Estimates, from a fitted model

ML-estimated volume per atom V₀ [Å³]
Zn3BH3O3F3 | 10.8
ZrH4S2O10 | 11.1
Bi2CoW2O8 | 13.7
ScK3Si3P2O14 | 13.5
Sm2OF4 | 13.8
Hg2GeO2Cl2 | 21
Hg3TeS6 (Ia-3, No. 206) | 25
GeAs2H16C6I2 | 13.4
Bi2Sc | 27
P63/mcm Hf5AgSn3 | 21
K1.8Li1.2Sb | 33
ScCsRb2F6 (Fm-3m, No. 225) | 20
Sr0.15Sm0.85 | 37
PtSc2BaO5 | 12.9
InSr | 34
Mo2ZnVO7 | 11.2
PtBiTe | 25
Nb5Ni4Ge4 | 14.5
Ga4Rb2S7 | 26
La3Lu2Si7 | 21
Zn0.27Mg0.73Ga2O4 | 10.3
HoAl5Pt3 | 16.8
SrP2Pd2F20 | 14.0
TlBF6 | 13.7